Estimated by a model fitted to DFT

zircon-type CaCrO4(101)/cubic InAs(110)
functional: ML-estimated r2SCAN+rVV10
separation work: 0.38 J m⁻²

Co(0001)/In2O3(0001) (corundum structure)
functional: ML-estimated r2SCAN+rVV10
remark: this method failed a lab check: a work of adhesion's change between two substrates
ideal work of separation (W_sep): 1.34 J m⁻²

Pmna PdP2O6(010) on Pm-3m CsPbCl3(100)
functional: ML-estimated r2SCAN+rVV10
separation work: 0.36 J m⁻²

face-centered cubic Rh(111)/tetragonal Nb5Se4(100)
functional: ML-estimated r2SCAN+rVV10
separation work: 2.04 J m⁻²

TiSi2(010) (Fddd)/rhombohedral KErTe2(10-14)
functional: ML-estimated r2SCAN+rVV10
remark: this method failed a lab check: work of separation
separation work: 0.89 J m⁻²

orthorhombic CaAg(010)/hexagonal LaGa2(10-11)
functional: ML-estimated r2SCAN+rVV10
separation work: 1.46 J m⁻²

Fm-3m Pt(100) on Fd-3m HfW2(111)
functional: ML-estimated r2SCAN+rVV10
separation work: 6.77 J m⁻²

cubic LaRu2(100)/hexagonal LiPd(10-10)
functional: ML-estimated r2SCAN+rVV10
separation work: 3.07 J m⁻²

rhombohedral Y6WO12(01-12)/rhombohedral AgScO2(01-12)
functional: ML-estimated r2SCAN+rVV10
separation work: 1.37 J m⁻²

hexagonal V2AlC(0001)/hexagonal Pt2Ge(10-11)
functional: ML-estimated r2SCAN+rVV10
separation work: 4.77 J m⁻²

CrB-type NiB(111)/tetragonal PbTiO3(100)
functional: ML-estimated r2SCAN+rVV10
remark: this method failed a lab check: work of separation
separation work: 1.29 J m⁻²

Pm-3m FeCo(110) on Pnma Sb2Se3(101)
functional: ML-estimated r2SCAN+rVV10
remark: this method failed a lab check: work of separation
separation work: 2.21 J m⁻²

Zr(0001) on ZrO2(110) (polar orthorhombic hafnia structure)
functional: ML-estimated r2SCAN+rVV10
remark: this method failed a lab check: a work of adhesion's change between two substrates
ideal work of separation (W_sep): 2.47 J m⁻²

orthorhombic Cu2SnTe3(010)/CaF2-type NiSi2(110)
functional: ML-estimated r2SCAN+rVV10
separation work: 0.86 J m⁻²

Pm-3m YAg(110) on P42/nmc HfO2(001)
functional: ML-estimated r2SCAN+rVV10
remark: this method failed a lab check: work of separation
separation work: 1.87 J m⁻²

rhombohedral PdCoO2(0001)/hexagonal La10Si8O3(10-10)
functional: ML-estimated r2SCAN+rVV10
separation work: 4.14 J m⁻²

monoclinic TaS3(10-2)/hexagonal Ru(10-10)
functional: ML-estimated r2SCAN+rVV10
separation work: 2.17 J m⁻²

pyrochlore Bi2Ir2O7(100)/cubic YIr2(100)
functional: ML-estimated r2SCAN+rVV10
separation work: 4.39 J m⁻²

P-3m1 Sc2C(0001) on Pnma SrIn2O4(100)
functional: ML-estimated r2SCAN+rVV10
remark: this method failed a lab check: work of separation
separation work: 4.43 J m⁻²

P63/mmc TaS2(0001) on P-6m2 GaSe(0001)
functional: ML-estimated r2SCAN+rVV10
remark: this method failed a lab check: work of separation
separation work: 0.3 J m⁻²

cubic ScAl3(111)/CrSi2-type NbGe2(0001)
functional: ML-estimated r2SCAN+rVV10
separation work: 3.01 J m⁻²

hexagonal MoP(10-10)/tetragonal Hf3Si2(100)
functional: ML-estimated r2SCAN+rVV10
separation work: 3.3 J m⁻²

rutile-type RuO2(101)/hexagonal TiB2(0001)
functional: ML-estimated r2SCAN+rVV10
separation work: 6.33 J m⁻²

Fm-3m Pt(100) on P-1 Fe3Al2Si3(001)
functional: ML-estimated r2SCAN+rVV10
remark: this method failed a lab check: work of separation
separation work: 5.26 J m⁻²